Pd2Cu2C3SBr3 (P-1) (temperature: 300 K) was studied in ML-r2SCAN, where its phononic thermal diffusivity equals 0.92 mm²/s.